# ML estimates for known or invented materials

HoNbO4 (holmium niobate) (Pbcn), (110) slab / ML-r2SCAN meta-GGA / isotropic part of the surface stress tensor (positive for tension) 0.46 N/m
scandium gallium nitride (ScGaN2) (Pmc2_1), (110) slab / ML-r2SCAN meta-GGA / isotropic part of the surface stress tensor (positive for tension) 0.03 N/m
Ni2Ge (Pnnm), (101) surface / ML-r2SCAN meta-GGA / isotropic part of the surface stress tensor (positive for tension) 2.68 N/m
Ge2WO5 (P2_1/c), (100) slab / ML-r2SCAN+rVV10 / isotropic part of the surface stress tensor (positive for tension) 0.01 N/m
AuBO3 (P21/c), (001) surface / ML-r2SCAN+U / isotropic part of the surface stress tensor (positive for tension) 0.24 N/m
V2O5 (vanadium pentoxide) (Fdd2), (010) slab / ML-r2SCAN meta-GGA / isotropic part of the surface stress tensor (positive for tension) 0.18 N/m
magnesium cobalt nitride (Mg6CoN5) (P6_3/mcm), (10-11) slab / ML-r2SCAN meta-GGA / isotropic part of the surface stress tensor (positive for tension) -0.08 N/m
Sc4AsSe4 (C2/m), (001) slab / ML-r2SCAN+rVV10 / isotropic part of the surface stress tensor (positive for tension) 0.21 N/m
PdS2O5 (C2/c), (130) slab / ML-r2SCAN+rVV10 / isotropic part of the surface stress tensor (positive for tension) 0.09 N/m
V2CPb (P6_3/mmc), (10-10) slab / ML-r2SCAN meta-GGA / isotropic part of the surface stress tensor (positive for tension) 2.10 N/m
NaCrP2S6 (Fdd2), (120) slab / ML-r2SCAN meta-GGA / isotropic part of the surface stress tensor (positive for tension) 0.07 N/m
yttrium iron germanide (YFe2Ge2) (I4/mmm), (112) slab / ML-r2SCAN meta-GGA / isotropic part of the surface stress tensor (positive for tension) 0.81 N/m